Ba7Al4Ge6 [Cmmm]
functional: ML-r2SCAN
bulk elastic modulus: 35.4 GPa

V₄GaSnC₂ [Pmmn, No. 59]
functional: ML-r2SCAN
bulk elastic modulus: 165 GPa

Rb₂ClBiF₆ [Fm3̄m, No. 225]
functional: ML-r²SCAN+U
bulk elastic modulus: 25.2 GPa

Cu3(O2)4(PO4)2 [P1]
functional: ML-r²SCAN+U+rVV10
bulk elastic modulus: 24.9 GPa